ZnBeSi₂N₄ (No. 82) by ML-DFT (r2SCAN) → static dielectric constant 8.9
In(101) on SiC(110) (zinc blende structure) by ML-r2SCAN+rVV10 with HSE06 band edges → electron barrier 0.56 eV
Lu₆YIn₅O₁₈ (201̄) surface (No. 8), from the bulk band edges by ML-DFT (r2SCAN) → ionization energy 6.47 eV
glassy (SiO₂)₀.₇₈₃(Y₂O₃)₀.₀₈₇(MgO)₀.₁₃ by ML-r2SCAN+rVV10 (remark: a learned potential made the glass) → formation energy -3.11 eV/atom
Ca₂P₃AuSn₄ (No. 115) by ML-DFT (r2SCAN) → plasma frequency 4.24 eV
Li₆ZrTi₂N₆ (No. 147) by ML-DFT (r2SCAN) → formation energy -1.25 eV per atom
Ba₂AuIn (No. 225), neutral missing In atom, In-rich by ML-DFT (r2SCAN) → formation energy 0.73 eV
Sr₃GaSbO₇ (No. 107) by ML-DFT (r2SCAN) → formation energy -2.54 eV per atom
Rb₂ZrSi₃O₉ (No. 176) by ML-DFT (r2SCAN) → electronic permittivity 2.72
Y₃Ag₃HfTe₈ (No. 166) by ML-hybrid DFT (HSE06) → predicted band gap 1.05 eV
Au₃In₇ (No. 229), interchange of one In atom and one Au atom, charge: 0 by ML-DFT (r2SCAN) → energy to exchange two nearby atoms 1.29 eV
Pb(111) on TiN(110) (rock salt structure) by ML-r2SCAN+rVV10 (remark: this method failed a lab check) → work of separation 1.65 J/m²
Ti₂WPd (001) surface (No. 123) by ML-RPBE → adsorption energy of H by RPBE -0.59 eV
HfLa/a-SiO₂ gate stack by ML-DFT (r2SCAN) (remark: a learned potential made the glass) → unrelaxed work of separation 2.49 J/m²
NbTaBe2Si2 (P-3m1) by ML-DFT (r2SCAN) → phonon-limited resistivity at 300 K 18.4 μΩ cm
Au(Sc) alloy at 550 K by ML-DFT (r2SCAN) → free energy of segregation to grain boundaries -0.16 eV